Approximate values: calculated results with some random noise added.

The short answer is that the approximate r2SCAN segregation energy relative to bulk silicon for Sn incorporated on Ge or Si sites at the boundary between the Si₀.₅Ge₀.₅ layer and the underlying Si(110) (1.19×10¹⁴ per cm²) (remark: the alloy is an ordered stand-in) is about -0.03 eV.
For As for Si in plane 2 (site 4, with 1 Ni, 2 Ge and 2 Si as neighbours) at a contact of amorphous Ni0.50(Si,Ge)0.50 on Si0.5Ge0.5, sample 4, the segregation energy with respect to a bulk site expected from approximate HSE06 + spin-orbit coupling is about -1.27 eV.
The predicted conduction band lineup (second layer measured from the first layer) for InAs₁₋ₓPₓ (x = 0.5625)/InₓGa₁₋ₓAs (x = 0.8125) on InP(001), using approximate HSE06 + spin-orbit coupling, is -0.24 eV.
For reference, the approximate r2SCAN lowest energy found at a separation of 4.22 Å relative to the nearest-neighbor pair (charge state +2) for the F-Zr pair (F(O)–Zr(Y)) in bixbyite yttrium sesquioxide is -0.16 eV.
